Neural-network predictions (not first-principles results).

1. Y16InFe7O4 [P-62m, #189], (21-31) surface: ML-r²SCAN+rVV10 work function 3.19 eV
2. TeS glass (atomic ratio Te:S = 19:81): ML-r²SCAN with HSE06's shift (remark: a learned potential made the glass; this method failed a lab check) estimated Tauc gap 1.36 eV
3. silver niobate/Pb0.5Ca0.5ZrO3 heterojunction grown on Ba0.5Pb0.5TiO3(001): an ML model of a dielectric-dependent hybrid + SOC (remark: this method failed a lab check) electron barrier from the first layer into the second 2.46 eV
4. Mg4ZnSe5 [R3m, #160]: ML-r²SCAN, quasi-harmonic to first order mean linear thermal expansion at 300 K by r2SCAN 6.1 10⁻⁶/K
5. Na2SrNpF8 [I-4m2, #119]: ML-HSE06 hybrid DFT estimated band gap 4.13 eV
6. rhenium diboride/zinc sulfide (110): ML-r²SCAN with HSE06 band edges (remark: this method failed a lab check) electron barrier 1.19 eV
7. GeTeS glass (atomic ratio Ge:Te:S = 24:12:64): ML-r²SCAN+rVV10 (remark: a learned potential made the glass) density 3.02 g/cm³
8. PtTe [P63/mmc], (0001) surface: ML-r²SCAN+rVV10 surface energy 0.53 J/m²
9. K2Sn(NH2)6 [R-3], K vacancy: ML-r²SCAN with HSE06 band edges (remark: further charges may be stable) transition level above valence band (0/-1) 1.63 eV
10. BeGeN2 [Pna21, #33], Be_i migration, ion charge: 2, path: the easiest: ML-r²SCAN on a learned potential's paths migration barrier 0.93 eV
11. Ti2WAu [Fm-3m, #225]: ML-DFT (PBEsol) bulk modulus 196 GPa
12. Y3Ge5/AlGaAs2(110): ML-r2SCAN meta-GGA interface energy -0.08 J/m²
13. WMoCr4 [F-43m, #216]: ML-DFT (PBEsol) bulk modulus 286 GPa
14. Na3AgIn4Se4Te4 [P4/mmm, #123]: ML-HSE06 hybrid DFT estimated band gap 0.27 eV
15. Ba4GeSiO8 [F-43m, #216], (210) surface: ML-r2SCAN meta-GGA surface energy 0.73 J/m²
16. Zr–La–O–N glass (34.7 at.% Zr, 3.4 at.% La, 36.5 at.% O and 25.4 at.% N): ML-r²SCAN with HSE06's shift (remark: a learned potential made the glass; this method failed a lab check) estimated Tauc gap 3.14 eV
17. gallium arsenide (100) with a MgMoN2(10-12) overlayer: ML-r²SCAN+rVV10 (remark: this method failed a lab check) work of separation 1.62 J/m²
18. a-AlO0.33N0.78–InGaP2 interface: ML-r²SCAN with hybrid band edges (remark: a learned potential made the glass; this method failed a lab check) electron barrier 1.32 eV
19. SrMg5Sn3N8 [P-3m1, #164]: ML-HSE06 hybrid DFT estimated band gap 2.25 eV
20. HfTh3N2 [Amm2], (011) surface: an ML model of the study of adsorption in HSE06 (starting from r²SCAN's structures) adsorption energy of O by HSE06 -3.38 eV
21. K5Mn2B3F18 [P63, #173]: ML-r²SCAN+U and HSE06 static permittivity 5.93
22. Ca2YIn18Ag3 [Immm, #71], (010) surface: ML-r2SCAN meta-GGA work function 4.02 eV
23. Ba2Y2(B2O5)(BO3)2 [P21/c, #14]: ML-r2SCAN meta-GGA energy of formation -3.20 eV per atom
24. Ba3Cu2Ni8O20 [Pm, #6]: ML-r²SCAN+U energy of formation -1.26 eV per atom